# A fitted model's guesses (not first-principles results)

Within ML-r2SCAN shifted to the HSE06 gap, orthorhombic AsBa2Lu4RhS9 [Fddd, no. 70] is found to have a refractive index along the c axis at 589 nm of 2.88.
Within ML-r2SCAN shifted to the HSE06 gap, tetragonal Ca2Na6O10V2Zn [P42/nmc, no. 137] is found to have a refractive index along the c axis at 589 nm of 1.81.
Within ML-r2SCAN shifted to the HSE06 gap + spin-orbit coupling, triclinic Cl2H3LiSi [P-1, no. 2] is found to have a refractive index along the c axis at 589 nm of 1.65.
orthorhombic AuEr2KSe4 [Cmcm, no. 63] was studied in ML-r2SCAN shifted to the HSE06 gap, where its refractive index along the c axis at 589 nm equals 2.92.
WTe3(AsO4)6 [R3] was studied in ML-r2SCAN shifted to the HSE06 gap, where its refractive index along the c axis at 589 nm equals 2.05.
RbNa2TlI4 [P2/m] was studied in ML-r2SCAN+rVV10 shifted to the HSE06 gap, where its refractive index along the c axis at 589 nm equals 2.03.
Within ML-r2SCAN shifted to the HSE06 gap, Na4SnS4 [Pnma] is found to have a refractive index along the c axis at 589 nm of 2.08.
orthorhombic Ca2InS5Sc [Cmc21, no. 36] was studied in ML-r2SCAN+rVV10 shifted to the HSE06 gap, where its refractive index along the c axis at 589 nm equals 2.56.
rhombohedral GeIn2NiO6 [R3, no. 146] was studied in ML-r2SCAN+U shifted to the HSE06 gap, where its refractive index along the c axis at 589 nm equals 2.03.
Within ML-r2SCAN shifted to the HSE06 gap, Cs3Li2PtF9 [P-3m1] is found to have a refractive index along the c axis at 589 nm of 1.61.
Within ML-r2SCAN shifted to the HSE06 gap, Tl2HfTe3O12 [R-3m] is found to have a refractive index along the c axis at 589 nm of 2.01.
tetragonal La3N11Si6 [P4bm, no. 100] was studied in ML-r2SCAN shifted to the HSE06 gap, where its refractive index along the c axis at 589 nm equals 2.24.
Within ML-r2SCAN shifted to the HSE06 gap, tetragonal F5Fr2HfKO [I4mm, no. 107] is found to have a refractive index along the c axis at 589 nm of 1.63.
Ba3IF5 [P4/nmm] was studied in ML-r2SCAN shifted to the HSE06 gap, where its refractive index along the c axis at 589 nm equals 1.73.
triclinic F4La2OS4Te [P-1, no. 2] was studied in ML-r2SCAN shifted to the HSE06 gap, where its refractive index along the c axis at 589 nm equals 2.36.
RbNa2YV2O8 [P-3m1] was studied in ML-r2SCAN shifted to the HSE06 gap, where its refractive index along the c axis at 589 nm equals 1.89.